Tl4Ca3O9 (P-3m1); ML-r2SCAN+rVV10 shifted to the HSE06 gap; direct absorption onset at α = 1 μm⁻¹: 2.08 eV
Ca2ZnSbP (P2_1/m); ML-r2SCAN shifted to the HSE06 gap+SOC; direct absorption onset at α = 1 μm⁻¹: 1.47 eV